Surrogate-model predictions

1. I-42d AgInSe₂ (101) on top of Fm-3m KCl (110): estimated r2SCAN+rVV10 separation work 0.3 J m⁻²
2. Fm-3m Co₂MnGe (110) on top of Fd-3m PrPt₂ (110): estimated r2SCAN+rVV10 separation work 3.19 J m⁻²
3. Fm-3m Cu (100) on top of R3m ZrCl₂ (0001): estimated r2SCAN+rVV10 (remark: this method failed a lab check: work of separation) separation work 0.36 J m⁻²
4. Fm-3m Pt(111) on P21/c Bi2O3(010): estimated r2SCAN+rVV10 (remark: this method failed a lab check: work of separation) separation work 0.97 J m⁻²
5. P-3m1 MgBr₂ (0001) on top of Immm LiC (101): estimated r2SCAN+rVV10 separation work 0.21 J m⁻²
6. R-3m Ba₂NF (10-14) on top of Pnma BaH₂ (100): estimated r2SCAN+rVV10 separation work 0.7 J m⁻²
7. P-6m2 ZrTe (10-10) on top of I4₁md NbAs (001): estimated r2SCAN+rVV10 separation work 2.23 J m⁻²
8. P6/mmm TiB₂ (0001) on top of P4/mmm FeNi (001): estimated r2SCAN+rVV10 separation work 6.26 J m⁻²
9. R-3c Ni₃C (10-14) on top of Pm-3m HoTl (110): estimated r2SCAN+rVV10 separation work 3.45 J m⁻²
10. P-3m1 Ta₂C (0001) on top of P6₃/mmc Co (0001): estimated r2SCAN+rVV10 separation work 5.29 J m⁻²
11. P-6m2 WC (10-11) on top of Cmcm BaZnOS (011): estimated r2SCAN+rVV10 (remark: this method failed a lab check: work of separation) separation work 1.74 J m⁻²
12. Fm-3m Cu (111) on top of I-42d MgGeP₂ (101): estimated r2SCAN+rVV10 (remark: this method failed a lab check: work of separation) separation work 1.66 J m⁻²